Estimated by a model fitted to DFT

[ML-r2SCAN+rVV10] Fm-3m Pd(110) on Pnma PrScO3(100) (remark: this method failed a lab check: work of separation): work of separation = 1.95 J/m²
[ML-r2SCAN+rVV10] Fm-3m ThGe(100) on Pnma BaCeO3(001) (remark: this method failed a lab check: work of separation): work of separation = 1.49 J/m²
[ML-r2SCAN+rVV10] Cu(111)/rock salt-type LiF(001) interface (remark: this method failed a lab check: a work of adhesion's change between two substrates): work of separation = 0.36 J/m²
[ML-r2SCAN+rVV10] Ni(111)/rhombohedral perovskite-type LaAlO3(10−10) interface (remark: this method failed a lab check: a work of adhesion's change between two substrates): work of separation = 1.34 J/m²
[ML-r2SCAN+rVV10] Ti5Si3(10-10) on top of Bi4Si3O12(110) (remark: this method failed a lab check: work of separation): work of separation = 3.04 J/m²
[ML-r2SCAN+rVV10] Ni3Si(110) on top of TiAl3(112): work of separation = 4.56 J/m²
[ML-r2SCAN+rVV10] Nb21S8(100) on top of TmIn3(111): work of separation = 2.24 J/m²
[ML-r2SCAN+rVV10] Fm-3m CoSi2(111) on Pna21 MgSiN2(100) (remark: this method failed a lab check: work of separation): work of separation = 1.97 J/m²
[ML-r2SCAN+rVV10] TiRu(110) on top of bcc W(110): work of separation = 6.46 J/m²
[ML-r2SCAN+rVV10] Bi2O2Se(101) on top of BiCuS2(001): work of separation = 0.51 J/m²
[ML-r2SCAN+rVV10] LaRh2(110) on top of Ca3AsN(100) (remark: this method failed a lab check: work of separation): work of separation = 1.81 J/m²
[ML-r2SCAN+rVV10] R-3m Pt3Te4(0001) on Fm-3m BaSe(100) (remark: this method failed a lab check: work of separation): work of separation = 0.44 J/m²
[ML-r2SCAN+rVV10] Yb(100) on top of Ag(111): work of separation = 2.02 J/m²
[ML-r2SCAN+rVV10] Zr3Al3C5(0001) on top of Ta(110): work of separation = 3.45 J/m²
[ML-r2SCAN+rVV10] Pm-3m ScPt3(111) on Fm-3m ScSb(100): work of separation = 2.44 J/m²
[ML-r2SCAN+rVV10] K2SO4(001) on top of AgScO2(01-12): work of separation = 0.47 J/m²